Machine-learning estimates, not calculations

formula & system & functional & remark & +1/-1 transition level relative to the CBM (downward) [eV] \\
\hline
θ-Al2O3 & complex of Ge on the Al site and Sc in place of one Al atom & ML-predicted HSE06 & shallow levels aren't counted & 1.47 \\